Surrogate-model predictions

m-HfO<sub>2</sub>, copper–iron defect pair (Cu<sub>i</sub>–Fe<sub>i</sub>) by ML-estimated HSE (remark: shallow levels aren't counted) -> transition level above valence band (+4/+3) 1.8 eV
rhombohedral LaAlO<sub>3</sub>, phosphorus–copper defect pair (P<sub>La</sub>–Cu<sub>i</sub>) by ML-HSE (remark: shallow levels aren't counted) -> transition level above valence band (+4/+3) 1.74 eV
h-BN, Cu on B's site next to a vacancy of N by ML-HSE (remark: shallow levels aren't counted) -> transition level above valence band (+1/0) 0.56 eV
hafnon (HfSiO<sub>4</sub>), germanium–nitrogen defect pair (Ge<sub>Si</sub>–N<sub>O</sub>) by estimated HSE (remark: shallow levels aren't counted) -> transition level above valence band (-1/-3) 6.55 eV
hafnium zirconium oxide HfZrO<sub>4</sub> (space group Pc), beryllium–nitrogen defect pair (Be<sub>Zr</sub>–N<sub>i</sub>), chemically ordered alloy by ML-HSE (remark: shallow levels aren't counted) -> transition level above valence band (+1/0) 1.94 eV
cubic In<sub>2</sub>O<sub>3</sub>, vacancy–manganese defect pair (Vac<sub>O</sub>–Mn<sub>i</sub>) by ML-HSE (remark: shallow levels aren't counted) -> transition level above valence band (+4/+3) 1.17 eV
α-Al<sub>2</sub>O<sub>3</sub>, tantalum–yttrium defect pair (Ta<sub>Al</sub>–Y<sub>Al</sub>) by ML-estimated HSE (remark: shallow levels aren't counted) -> transition level above valence band (-2/-3) 7.97 eV
monoclinic ZrO2 (space group P21/c), Si on Zr's site next to Te on O's site by ML-HSE (remark: shallow levels aren't counted) -> transition level above valence band (+4/+2) 1.39 eV